Estimated by a model fitted to DFT

| compound | space group | system | theory | result |
|---|---|---|---|---|
| β-Si3N4 | - | Mg_Si-Zr_Si pair | surrogate HSE06 | charge-neutral pair binding energy 0.55 eV |
| bixbyite In2O3 | - | complex of Zr at a site normally held by In and Ta occupying one In site at nearest-neighbour separation | ML-estimated HSE06 | binding energy for E_F pinned at the host's own trapped hole's level -0.57 eV |
| bulk 2H-WS2 | - | nearest-neighbour pair of the La-on-W substitution and Ge occupying one W site | ML-estimated HSE06 | complex binding energy for total charge -3 -0.58 eV |
| monoclinic HfO2 | - | C on Hf's site next to interstitial Li | surrogate HSE06 | binding energy (positive if they attract) (between neutral defects) 2.8 eV |
| zinc-blende SiGe | - | Lu on the Si site paired with Sc substituting for Si, an ordered alloy | ML-predicted HSE06 | binding energy with pair and constituents neutral 0.31 eV |
| α-quartz SiO2 | - | Cd on Si's site next to Ge on Si's site | ML-estimated HSE06 | stabilization energy of the pair in Cd_Si(-1) + Ge_Si(0) → Cd_Si–Ge_Si(-1) 0.11 eV |
| bulk 2H-MoS2 | - | F atom at an interstitial site beside B substituting for Mo | ML-estimated HSE06 | stabilization energy of the pair in B_Mo(-2) + F_i(-1) → B_Mo–F_i(-3) -0.49 eV |
| wurtzite GaN | P63mc | Hf_Ga-Cl_i pair | estimated HSE06 | complex binding energy, Hf_Ga(+1) + Cl_i(+1) → Hf_Ga–Cl_i(+2) -0.13 eV |
| rhombohedral LaAlO3 | - | Cu_Al-In_Al pair | ML-estimated HSE06 | E_B (neutral) 0.12 eV |
| monoclinic ZrO2 | - | Cu at an interstitial site and the O interstitial side by side | surrogate HSE06 | binding energy when E_F lies at the conduction band's bottom 0.09 eV |
| θ-Al2O3 | - | Mg on Al's site next to interstitial Cu | surrogate HSE06 | binding energy (Fermi level at mid-gap) 0.82 eV |
| 4H-SiC | - | nearest-neighbour configuration of a single H atom replacing C and B substituting for Si | surrogate HSE06 | energy released by the reaction B_Si(-1) + H_C(0) → B_Si–H_C(-1) 0.58 eV |